At the ML-r2SCAN+rVV10 level, a-SiO2–SnO2–ZnO–WO3 (30 mol% SiO2, 31 mol% SnO2, 20 mol% ZnO, 19 mol% WO3) (remark: a learned potential made the glass) shows a Young's modulus E of 73 GPa.
According to ML-r2SCAN+rVV10, amorphous Ga79Pb21 oxide (remark: a learned potential made the glass) has a Young's modulus E of 70 GPa.
According to ML-r2SCAN+rVV10, a-Si71B29 (density 2.487 g/cm³) (remark: a learned potential made the glass) has a Young's modulus E of 145 GPa.
At the ML-r2SCAN+rVV10 level, a-Fe41Pb37H22 (at.%, density 1.779 g/cm³) (remark: a learned potential made the glass) shows a Young's modulus E of 45.2 GPa.
According to ML-r2SCAN+rVV10, a-La2O3–ZrO2–SrO (40.8 mol% La2O3, 36.6 mol% ZrO2, 22.5 mol% SrO) (remark: a learned potential made the glass) has a Young's modulus E of 83 GPa.
At the ML-r²SCAN level, amorphous Ti41Fe27Nb32 (remark: a learned potential made the glass; the modulus is about 15% above a fully relaxed glass's) shows a Young's modulus E of 98 GPa.
According to ML-r2SCAN+rVV10, a-Si17C29O10H44 (at.%, density 2.423 g/cm³) (remark: a learned potential made the glass) has a Young's modulus E of 157 GPa.
According to ML-r2SCAN+rVV10, a-HfO2–Ga2O3–ZnO–MgO (39.5 mol% HfO2, 13 mol% Ga2O3, 24.9 mol% ZnO, 22.6 mol% MgO) (remark: a learned potential made the glass) has a Young's modulus E of 121 GPa.